ZnO(11−20)/Os(0001) interface; ML-r²SCAN+rVV10 (remark: this method failed a lab check); work of separation: 1.8 J/m2
diamond-structured C(111)/Al(111) interface; ML-r²SCAN+rVV10 (remark: this method failed a lab check); work of separation: 1.1 J/m2
WSi2(110)/Re(0001) interface; ML-r²SCAN+rVV10 (remark: this method failed a lab check); work of separation: 5.1 J/m2
HfSiO4(101)/K(110) interface; ML-r²SCAN+rVV10 (remark: this method failed a lab check); work of separation: 0.9 J/m2
BaWO4(101)/Cd(0001) interface; ML-r²SCAN+rVV10 (remark: this method failed a lab check); work of separation: 0.4 J/m2
Al2SiO5(001)/Cd(0001) interface; ML-r²SCAN+rVV10 (remark: this method failed a lab check); work of separation: 0.6 J/m2
CaWO4(001)/Ir(111) interface; ML-r²SCAN+rVV10 (remark: this method failed a lab check); work of separation: 0.7 J/m2
La(111) on WC-ended W2C(110) (ζ-Fe2N structure); ML-r²SCAN+rVV10 (remark: this method failed a lab check); work of separation: 3.5 J/m2
Sr-terminated SrZrO3(101)/CuAu(101) interface; ML-r²SCAN+rVV10 (remark: this method failed a lab check); work of separation: 1.0 J/m2
LaPO4(001)/Cu(111) interface; ML-r²SCAN+rVV10 (remark: this method failed a lab check); work of separation: 0.7 J/m2
HfC(110)/Be(0001) interface; ML-r²SCAN+rVV10 (remark: this method failed a lab check); work of separation: 3.9 J/m2
Sr-terminated SrHfO3(010)/Cu(001) interface; ML-r²SCAN+rVV10 (remark: this method failed a lab check); work of separation: 1.0 J/m2
tetragonal zirconia-structured ZrO2(101)/CoAl(110) interface; ML-r²SCAN+rVV10 (remark: this method failed a lab check); work of separation: 1.4 J/m2
Pd2Si(10−11)/Zn(0001) interface; ML-r²SCAN+rVV10 (remark: this method failed a lab check); work of separation: 1.9 J/m2
Sc2Si2O7(110)/Fe(110) interface; ML-r²SCAN+rVV10 (remark: this method failed a lab check); work of separation: 1.2 J/m2
Ga(010) on CuAlO2(01−12) (delafossite structure); ML-r²SCAN+rVV10 (remark: this method failed a lab check); work of separation: 0.9 J/m2
α-cristobalite-structured SiO2(101)/AgMg(110) interface; ML-r²SCAN+rVV10 (remark: this method failed a lab check); work of separation: 0.2 J/m2
Cu3Au(111) on LiCl(001) (rock salt structure); ML-r²SCAN+rVV10 (remark: this method failed a lab check); work of separation: 0.4 J/m2
WB(112)/Sr(001) interface; ML-r²SCAN+rVV10 (remark: this method failed a lab check); work of separation: 1.9 J/m2
W2C(101)/Ir(001) interface; ML-r²SCAN+rVV10 (remark: this method failed a lab check); work of separation: 5.2 J/m2
Sn-terminated SrSnO3(010)/Sc(0001) interface; ML-r²SCAN+rVV10 (remark: this method failed a lab check); work of separation: 4.8 J/m2
CdF2(111)/NiAl(110) interface; ML-r²SCAN+rVV10 (remark: this method failed a lab check); work of separation: 0.9 J/m2
WO2(111)/Ce(111) interface; ML-r²SCAN+rVV10 (remark: this method failed a lab check); work of separation: 2.7 J/m2
YF3(001)/CoAl(110) interface; ML-r²SCAN+rVV10 (remark: this method failed a lab check); work of separation: 0.7 J/m2
Pb(111) on HfGeO4(001) (scheelite structure); ML-r²SCAN+rVV10 (remark: this method failed a lab check); work of separation: 0.4 J/m2
Zr-terminated Zr2SnC(0001)/CoAl(110) interface; ML-r²SCAN+rVV10 (remark: this method failed a lab check); work of separation: 4.3 J/m2
TeO2(100)/V(110) interface; ML-r²SCAN+rVV10 (remark: this method failed a lab check); work of separation: 5.1 J/m2
YSi(010)/RuAl(110) interface; ML-r²SCAN+rVV10 (remark: this method failed a lab check); work of separation: 2.8 J/m2
C49-structured TiSi2(001)/CuAu(101) interface; ML-r²SCAN+rVV10 (remark: this method failed a lab check); work of separation: 2.7 J/m2
Pb(111) on Ru-ended RuSi(111) (caesium chloride structure); ML-r²SCAN+rVV10 (remark: this method failed a lab check); work of separation: 1.7 J/m2
Li-terminated LiAlO2(101)/Pt3Sn(111) interface; ML-r²SCAN+rVV10 (remark: this method failed a lab check); work of separation: 0.8 J/m2
Hf-terminated SrHfO3(010)/Re(0001) interface; ML-r²SCAN+rVV10 (remark: this method failed a lab check); work of separation: 1.6 J/m2